# Neural-network predictions for known or invented materials

| formula | symmetry | system | method | remark | transition level above valence band (0/-1) [eV] |
|---|---|---|---|---|---|
| B | R-3m | Be on B's site | ML-r2SCAN with HSE06 band edges | further charges may be stable | 0.38 |
| ZrThB2P2N4O6 | C2/c, No. 15 | P vacancy | ML-DFT-HSE06 | further charges may be stable | 2.27 |
| Ca3WO6 | R-3 | Nb on W's site | ML-DD-RSH-CAM | further charges may be stable | 2.41 |
| PbLiS2 | P3m1, No. 156 | Au incorporated on the Pb sublattice | ML-DFT-HSE06 | further charges may be stable | 0.57 |
| ordered CsCdIn0.5Al0.5Te3 | C2/c, No. 15 | Al vacancy | ML-r2SCAN+rVV10 with HSE06 band edges | further charges may be stable | 0.79 |
| Ga4Na2S3 | C2/m, No. 12 | Ga vacancy | ML-DFT-HSE06 | further charges may be stable | 0.06 |
| In2Sr2O5 | Ima2, No. 46 | Li incorporated on the Sr sublattice | ML-r2SCAN with HSE06 band edges | further charges may be stable | 0.36 |
| SrLi2MnO4 | P212121 | interstitial Mn | ML-r2SCAN+rVV10 with HSE06 band edges | further charges may be stable | 3.35 |
| NpSr5N5 | C2, No. 5 | native N interstitial | ML-DFT-HSE06 | further charges may be stable | 1.12 |
| TeSe | P1, No. 1 | N incorporated on the Se sublattice | ML-r2SCAN+rVV10 with HSE06 band edges | further charges may be stable | 0.25 |
| SnHf3Sr4O12 | P-1, No. 2 | In incorporated on the Sn sublattice | ML-r2SCAN with HSE06 band edges | further charges may be stable | 0.98 |
| ordered Mg0.5Zn0.5Se | P3m1, No. 156 | Li incorporated on the Mg sublattice | ML-r2SCAN+rVV10 with HSE06 band edges | further charges may be stable | 0.54 |